Surrogate-model predictions

[estimated r2SCAN+rVV10] TaGe2 (0001) (P6_222)/GeS (100) (Pnma) interface (remark: this method failed a lab check: work of separation): work of separation = 1.26 J/m^2